Compound & Space group & System & Functional & Remark & Result \\
\hline
Pd (111)/1L PbI₂ & - & - & ML-r2SCAN+rVV10 with HSE06 band edges & this method failed a lab check & barrier height ΦBn 0.66 eV \\
ZnGa₂GeN₄ & I4̄2m & Ga vacancy & ML-HSE06 hybrid DFT & further charges may be stable & acceptor ionization energy (0/-1) 1.56 eV \\
non-crystalline S-La-Te (21 at.% La and 19 at.% Te, balance S) & - & - & ML-r2SCAN+rVV10 & a learned potential made the glass & ΔE_form -0.94 eV per atom \\
non-crystalline GaAlON (29 at.% Ga, 14.3 at.% Al, 40.3 at.% O and 16.4 at.% N) & - & - & an ML model of a learned potential & - & density 3.96 g cm⁻³ \\
Sc₁₀Sn₃Bi₃ & P6̄2m & - & ML-r2SCAN meta-GGA & - & predicted E_gap 0.00 eV \\
Cr (100)/1L WSi₂N₄ & - & - & ML-r2SCAN+rVV10 with HSE06 band edges & this method failed a lab check & barrier height ΦBn 0.29 eV \\
non-crystalline hafnium niobium silicon oxide (Nb/(Hf+Nb+Si) = 0.28, Si/(Hf+Nb+Si) = 0.18) & - & - & ML-r2SCAN+rVV10 & a learned potential made the glass & Young's modulus E 104 GPa \\
R3m Sb2TeSe2(0001) on Cmce Ta3I7(001) & - & - & ML-r2SCAN+rVV10 with HSE06 band edges & - & hole barrier from Sb₂TeSe₂ into Ta₃I₇ 0.57 eV \\
Im-3m Na(110) on Cmcm NiB(111) & - & - & ML-r2SCAN+rVV10 & this method failed a lab check & interfacial work of separation 1.54 J/m² \\
BaTaNbO6 & P-1 & (12-2) surface, from the bulk band edges & ML-r2SCAN meta-GGA & - & E_vac − E_VBM 7.32 eV \\
BaCu2 & C2/m & - & ML-r2SCAN meta-GGA & - & predicted E_gap 0.00 eV \\
CaZn₄Pd₅Au₄ & P3 & - & ML-r2SCAN meta-GGA & - & ωp 4.54 eV \\
Mn12TlZn3Te8Se8 & I-43m & (211) surface & ML-r2SCAN meta-GGA & - & specific surface energy 0.48 J/m² \\
Cs2Sn2Se2S & C2/m & interstitial S, in the growth that favours it most & ML-r2SCAN+rVV10 with HSE06 band edges & further charges may be stable & formation energy with the Fermi level at midgap 0.60 eV \\
KRbCuTe2Au & P21 & (10-2) surface & ML-r2SCAN meta-GGA & - & E_vac − E_VBM 3.64 eV \\
Sc₃Th₄Se₇ & R3 & (101̄0)-oriented surface & ML-r2SCAN meta-GGA & - & specific surface energy 0.85 J/m² \\
BaCa2Te3 & P-3m1 & (10-11) surface, from the bulk band edges & ML-HSE06 hybrid DFT & - & E_vac − E_VBM 4.64 eV \\
InAs (001) with a RuAl overlayer & - & - & ML-r2SCAN meta-GGA & - & specific interfacial energy 0.99 J/m² \\
amorphous Ti41Ta36Al14Ba9 oxide & - & - & ML-r2SCAN+rVV10 & a learned potential made the glass & ΔE_form -3.20 eV per atom \\
ZnGeF6 & P2/c & - & ML-r2SCAN meta-GGA & - & Tr(κL)/3 of the isotopically pure material at 300 K (BTE, r2SCAN functional) 4.2 W m-1 K-1 \\
W₄ReTe₁₀ & I4/m & - & ML-r2SCAN meta-GGA & - & predicted E_gap 0.40 eV \\
Sn₂NiO₅ & Pnma & - & ML-r2SCAN meta-GGA & - & static relative permittivity 12.4 \\
FeCo₄Ni₈ & I4/m & (001)-oriented surface & ML-r2SCAN meta-GGA & - & work function 4.60 eV \\
CdTe (110) with a Nb₅Si₃ overlayer & - & - & ML-r2SCAN meta-GGA & - & specific interfacial energy 1.34 J/m² \\
TmPd₂As₂ & P4/nmm & paired Pd-on-As and As-on-Pd antisites, charge: 0 & ML-r2SCAN meta-GGA & - & formation energy of a close antisite pair 1.39 eV \\
MgZn₆Sn₂Ge₃Ru₁₂ & R3̄m & - & ML-r2SCAN meta-GGA & - & ωp 5.35 eV \\
Fm-3m Cu(111) on Fm-3m Cu(111), fit 3 & - & - & ML-r2SCAN+rVV10 & this method failed a lab check & interfacial work of separation 3.56 J/m² \\
tetragonal Ba₂ZrO₄ (001) on top of trigonal CaO₂H₂ (0001) & - & - & ML-r2SCAN+rVV10 with HSE06 band edges & - & hole barrier from Ba₂ZrO₄ into CaO₂H₂ 1.44 eV \\
Li₃Ca₂Cl₇ & I4/mmm & - & ML-r2SCAN+rVV10 & - & B0 35.3 GPa \\
Hf2Al4C5 & I-4c2 & - & ML-r2SCAN, quasi-harmonic to first order & - & αV/3 at 300 K (r2SCAN) 5.5 10⁻⁶/K \\
amorphous Hf57Sr33Ca10 oxide & - & - & ML-r2SCAN+rVV10 & a learned potential made the glass & ΔE_form -3.57 eV per atom \\
CaMg2Fe8NiO16 & I41/amd & - & ML-HSE06 hybrid DFT & - & predicted E_gap 2.66 eV \\